These calculated values have been blurred a little, so none is exact

wurtzite aluminium nitride in P6_3mc, Ca on the Al site next to Ca on the Al site
functional: approximate hybrid DFT (HSE06)
charge-state transition level (-/2-) referenced to the VBM: 2.16 eV

monoclinic hafnium(IV) oxide, Ti on the Hf site next to a vacant O site
functional: approximate hybrid DFT (HSE06)
complex binding energy (> 0 is attractive) for Ti_Hf′ + Va_O^{×} -> (Ti_Hf-Va_O)′: 0.1 eV

wurtzite gallium mononitride, F on the N site next to Sn on the Ga site
functional: approximate hybrid DFT (HSE06)
complex binding energy (> 0 is attractive) for Fermi energy at mid-gap: -0.7 eV

beta-gallium sesquioxide in C2/m, S on the O site next to the O self-interstitial
functional: approximate hybrid DFT (HSE06)
complex binding energy (> 0 is attractive) for S_O^{×} + O_i′′ -> (S_O-O_i)′′: -0.4 eV

4H-carborundum in P6_3mc, B on the C site next to Cl on the C site
functional: approximate hybrid DFT (HSE06)
charge-state transition level (0/-) under the CBM: 0.69 eV

zinc-blende GaAs in F-43m, O on As's site next to Te on As's site
functional: approximate hybrid DFT (HSE06)
remark: the host may rearrange around O_As–Te_As(0)
complex binding energy (> 0 is attractive) for neutral defects: 1.37 eV

HfZrO4 in Pc, Mg on Hf's site next to Y on Zr's site, an ordered alloy
functional: approximate hybrid DFT (HSE06)
remark: the host may rearrange around Mg_Hf(0)
complex binding energy (> 0 is attractive) for Mg_Hf^{×} + Y_Zr′ -> (Mg_Hf-Y_Zr)′: 0.27 eV

magnesium monoxide in Fm-3m, Fe interstitial migration, rock-salt, neutral, unpaired electrons: 2
functional: approximate DFT (r2SCAN)
energy barrier for three-dimensional migration: 0.27 eV

bixbyite In2O3 in Ia-3, C on O's site next to W on In's site
functional: approximate hybrid DFT (HSE06)
remark: a level of C_O–W_In may be missing
complex binding energy (> 0 is attractive) for neutral defects: 2.57 eV

wurtzite zinc monoxide, Mg on the Zn site next to Mg on the Zn site
functional: approximate hybrid DFT (HSE06)
complex binding energy (> 0 is attractive) for Mg_Zn^{×} + Mg_Zn^{×} -> (Mg_Zn-Mg_Zn)^{×}: 0.15 eV

hafnon (hafnium(IV) silicate), Al on the Si site next to F on the O site
functional: approximate hybrid DFT (HSE06)
remark: Al_Si–F_O(-2) has rearranged away from the named sites; the host may rearrange around Al_Si–F_O(-2); the host may rearrange around F_O(-1)
complex binding energy (> 0 is attractive) for Al_Si′ + F_O′ -> (Al_Si-F_O)′′: -0.97 eV

diamond cubic elemental silicon in Fd-3m, Pt at a substitutional site next to S at a substitutional site
functional: approximate hybrid DFT (HSE06)
charge-state transition level (0/2-) under the CBM: -0.29 eV